Learned estimates of DFT results for known or invented materials (not first-principles results):

CoCaBaN₂ in C2/m, no. 12 by ML-DFT (r2SCAN) => electron effective mass 1.34 electron masses
Ir₄MgBa₂P₃ in Cm, no. 8 by ML-DFT (r2SCAN) => plasma frequency 2.69 eV
Ni₁₀Zn₅La₄Sr₂P₅ in P2₁/m, no. 11 by ML-DFT (r2SCAN) => plasma frequency 2.26 eV
film of crystalline Sc₃Ti on Al₂O₃, with 2 O/nm² at the interface by ML-DFT (r2SCAN) (remark: a learned potential made the glass) => unrelaxed work of separation 4.21 J/m²
Ti₀.₅₇Ta₀.₂₈Bi₀.₁₅O₂.₀₆₅ glass by ML-r2SCAN+rVV10 (remark: a learned potential made the glass) => density 6.08 g/cm³
ZnGeTe in R-3m, carriers: holes by ML-HSE06 with spin-orbit coupling where it matters, averaged at 300 K, over all directions => mean hole mass in HSE06 0.264 mₑ
Pb₃Zr₆NdBa₉RbO₂₉ in P1, no. 1 by ML-r2SCANh => electronic permittivity 4.33
Pt₄MnSc₃ in P4/mmm, no. 123 by ML-DFT (r2SCAN) => bulk modulus 150 GPa
AgLu3O4 in Pbca by ML-hybrid DFT (HSE06) => estimated band gap 0.96 eV
Ru(0001)/4H-structured SiC(101̄0) by ML-r2SCAN+rVV10 (remark: this method failed a lab check) => work of separation 3.65 J/m²
PbPd₃ in Pm3̄m, no. 221 by ML-DFT (r2SCAN) => mean linear thermal expansion at 300 K 15.3 ppm/K
Fe₂₄BP₁₁ in P6̄2m, no. 189 by ML-DFT (r2SCAN) => bulk modulus 194 GPa
MgZn4S5 in P3m1, Li on Zn's site by ML-r2SCAN with HSE06 band edges (remark: further charges may be stable) => transition level above valence band (0/-1) 0.41 eV
Ga₂CaTe₄ in I4̄, no. 82 by ML-r2SCAN+rVV10 => electron effective mass 0.56 electron masses
amorphous As41Ga40Te19 by ML-DFT (r2SCAN) (remark: a learned potential made the glass) => static dielectric constant 17.6
ZnPt₂CoSc₄ in R3̄m, no. 166 by ML-DFT (r2SCAN) => bulk modulus 119 GPa
amorphous Ge52Ta48 oxide by ML-DFT (r2SCAN) (remark: a learned potential made the glass) => static dielectric constant 11.1
Y2Cu3NiO4 in P-4m2 by ML-DFT (r2SCAN) => estimated band gap 0.00 eV
(021)-oriented Al₈Ga₇Zn₈SbO₃₂ surface in C2/m, no. 12 by ML-DFT (r2SCAN) => ionization energy 5.33 eV
Na₂Ni₃As₂O₁₀H₂ in C2/m, no. 12 by ML-hybrid DFT (HSE06) => estimated band gap 4.44 eV
As in R3̄m, no. 166, La as a dilute alloying solute by ML-r2SCAN+rVV10 => heat of solution from its element -1.12 eV
PbSnₓTi₁₋ₓO₃ (x = 0.5)/KTaO₃ heterojunction, (001) orientation, at the in-plane lattice constant of SrZr₀.₇₅Sn₀.₂₅O₃ by an ML model of a dielectric-dependent hybrid + SOC (remark: this method failed a lab check) => hole barrier from the first layer into the second 0.60 eV
Cs2KCo(CN)6 in P21/c, (10-1) surface, from the bulk band edges by ML-DFT (r2SCAN) => ionization energy 7.76 eV
Cd₂Si₂AsP₃ in C2, no. 5, Ta incorporated on the Si sublattice (TaSi) by ML-DD-RSH-CAM (remark: further charges may be stable) => transition level above valence band (0/-1) 1.65 eV
amorphous B77H17Ni6 at 2.025 g/cm³ by ML-DFT (r2SCAN) (remark: a learned potential made the glass) => static dielectric constant 13.8
Ni₁₂Mo in Im3̄, no. 204, neutral Ni vacancy (VNi), Ni-rich chemical potentials by ML-DFT (r2SCAN) => formation energy 1.27 eV
Ru(0001) on Si2N2O(010) (sinoite structure) by ML-r2SCAN+rVV10 (remark: this method failed a lab check) => work of separation 2.50 J/m²
Ta₂Mg₃O₈ in C2/c, no. 15, calculated at 300 K by ML-DFT (r2SCAN) => isotopically pure lattice thermal conductivity 5.2 W/(m K)
RuGe(110)/Mg₂GeO₄(110) by ML-r2SCAN+rVV10 with HSE06 band edges => valence offset (film less substrate) 3.39 eV
(100)-oriented Pr₅C₂Cl₉ surface in P1̄, no. 2 by ML-DFT (r2SCAN) => surface energy 0.26 J/m²
MgTe₂(100) deposited on ZnTe(110) by ML-r2SCAN+rVV10 (remark: this method failed a lab check) => work of separation 0.33 J/m²
RaSrV4N8 in P-31m by ML-hybrid DFT (HSE06) => electronic permittivity 6.88